Estimates from a network trained on simulations for known or invented materials (not calculations):

crystal & symmetry & method & speed of sound (transverse waves) [km s⁻¹] \\
\hline
WMn2Al5 & I4/mmm & ML-r2SCAN meta-GGA & 3.9 \\
Ca2OTe & P4/nmm, No. 129 & ML-r2SCAN meta-GGA & 2.3 \\
Os2Re2ZrY & C2/m, No. 12 & ML-r2SCAN meta-GGA & 2.1 \\
Al3Zr & I4/mmm, No. 139 & ML-r2SCAN meta-GGA & 4.7 \\
Zn4Pd4Y3 & Immm, No. 71 & ML-r2SCAN meta-GGA & 1.6 \\
SnAsO4H & Pnma, No. 62 & ML-r2SCAN meta-GGA & 2.5 \\
CaGa2Pt2Au & P6/mmm & ML-r2SCAN meta-GGA & 1.8 \\
MoSnO4 & P213, No. 198 & ML-r2SCAN+rVV10 & 1.9 \\
Ir2ErSi2 & I4/mmm, No. 139 & ML-r2SCAN meta-GGA & 3.0 \\
Zn2Pd2NiB & P4/mmm, No. 123 & ML-r2SCAN meta-GGA & 2.3 \\
Mg12Sr2Ge7 & P-6, No. 174 & ML-r2SCAN meta-GGA & 3.3 \\
IrCo3 & Fm-3m, No. 225 & ML-r2SCAN meta-GGA & 2.8 \\
Ni5Ga5ZrY2Te & Cc, No. 9 & ML-r2SCAN meta-GGA & 2.7 \\
Sn2RuLa2 & C2/m, No. 12 & ML-r2SCAN meta-GGA & 2.0 \\
Na3Sc3Si6Mo2 & Pnma, No. 62 & ML-r2SCAN meta-GGA & 3.8 \\
Ta3Ti5N8 & R-3m, No. 166 & ML-r2SCAN meta-GGA & 4.4 \\
Rh15Sn12Ni2C & P4/mmm, No. 123 & ML-r2SCAN meta-GGA & 2.5 \\
NpO5Br & Pna21, No. 33 & ML-r2SCAN meta-GGA & 1.8 \\
NiYGe2 & Cmcm, No. 63 & ML-r2SCAN meta-GGA & 2.6 \\
Gd9Si8I4Cl15O20 & Pm & ML-r2SCAN+rVV10 & 2.1 \\
TiNb8V8Si3 & C2/m & ML-r2SCAN meta-GGA & 3.0 \\
Ti3WCu2 & Cmmm & ML-r2SCAN meta-GGA & 2.5 \\
Ga3Sr4Ge3C8 & Pm, No. 6 & ML-r2SCAN meta-GGA & 3.5 \\
FeLu2C2 & C2/m, No. 12 & ML-r2SCAN meta-GGA & 2.6 \\
V2NiSi2 & I4/mmm, No. 139 & ML-r2SCAN meta-GGA & 4.2 \\
PtSi4P4 & P1 & ML-r2SCAN meta-GGA & 3.9 \\
Mn5GeB2 & I4/mcm & ML-r2SCAN meta-GGA & 4.0 \\
ZrBa3As4 & Cmmm, No. 65 & ML-r2SCAN+rVV10 & 2.2 \\
Ti7CdSi7Ni7Sn2As9 & P4/nmm, No. 129 & ML-r2SCAN meta-GGA & 3.1 \\
Rh2Mg2La & I4/mmm, No. 139 & ML-r2SCAN meta-GGA & 1.8 \\
CaTi3Si3BiAsO3 & C2, No. 5 & ML-r2SCAN meta-GGA & 2.9 \\
Ag3Sc4 & R-3m, No. 166 & ML-r2SCAN meta-GGA & 2.3 \\